Estimates for ideal, clean interfaces

{"formula": "I41/amd TiO2(101) on Fddd Sc2S3(001)", "xc": "ML-r2SCAN+rVV10", "ideal work of separation (W_sep) [J/m²]": 1.12}